Machine-learned estimates follow: all values approximate what the named method would give, and none is a calculation or measurement. Some random noise has been added.

ML-r²SCAN predicts the segregation energy for Zn occupying one Si site located at the Si (100)/Pb boundary (remark: an idealized interface) to be -1.5 eV.
Turning to the CaAl₂/Si (111) heterointerface hosting Te on a host lattice site (remark: an idealized interface), the ML-r²SCAN solute segregation energy (energy with the dopant at its preferred interface site less that with it in the semiconductor) amounts to about -2.84 eV.
We consider substitutional P on the Ge site at the junction of GdSi and Ge (100) (remark: an idealized interface), for which the ML-r²SCAN bulk-to-interface segregation energy is -2.57 eV.
Within the ML-r²SCAN approximation, the segregation energy (minimum dopant energy over interface sites minus its energy within the semiconductor) for one Cl atom in an interstitial position at the buried interface of Mo-covered Si (111) (remark: an idealized interface) takes the value about -1.33 eV.
For the segregation energy per atom (most stable interface position minus a position inside the semiconductor) for the Hf₅Si₃/Ge (100) heterointerface hosting the S-on-Ge substitution (remark: an idealized interface), the ML-r²SCAN value is about -3.9 eV.
For a system consisting of interstitial Li at the boundary between Ge (100) and a film of PdIn (remark: an idealized interface), the ML-r²SCAN dopant segregation energy (positive if the dopant prefers the semiconductor interior to every interface site) is about -0.74 eV.
The table lists the ML-r²SCAN segregation energy (energy change on moving the dopant from inside the semiconductor to its most stable interface site) for the vanadium interstitial where HfGe meets Si (111) (remark: an idealized interface) as about -3.05 eV.
This section concerns Sb at a site normally held by Ge at the boundary between Ge (111) and a film of Nb₅Si₃ (remark: an idealized interface), whose best-site segregation energy (interface minus semiconductor interior) in ML-r²SCAN is about -0.8 eV.
Within the ML-r²SCAN approximation, the dopant segregation energy (best interface site relative to the semiconductor interior, negative if the interface is preferred) for an extra Pd atom between lattice sites in the interfacial region of VRh₃ (relaxed from COD 1523066)/Ge (100) (remark: an idealized interface) takes the value -1.97 eV.
